Approximate values from a learned model for possibly hypothetical materials

[ML-r²SCAN] La-Mg-Ga compound LaMg2Ga6 [C2/c]: ωp = 3.86 eV